ML estimates

When YScNi3P4 (P-4m2) is calculated with ML-DFT-r2SCAN, the transport spin polarization is 12 %.